crystal & symmetry & theory & remark & result \\
\hline
amorphous Co-Y-Bi (18 at.% Y and 16 at.% Bi, balance Co) & - & ML-DFT (r2SCAN) & a learned potential made the glass & formation energy relative to the pure elements 0.0 eV atom⁻¹ \\
monoclinic Ca$_{2}$Te$_{2}$O$_{7}$ & Cm, no. 8 & ML-DFT (r2SCAN) & - & optical permittivity ε$_{opt}$ 3.7 \\
tetragonal Hf$_{5}$ZnInPt$_{2}$Rh$_{6}$ & P4/mmm, no. 123 & ML-DFT (r2SCAN) & - & shear modulus 53 GPa \\
monoclinic Y$_{2}$FeIr$_{2}$In$_{3}$ & P2$_{1}$/m, no. 11 & ML-DFT (r2SCAN) & - & formation enthalpy -0.6 eV atom⁻¹ \\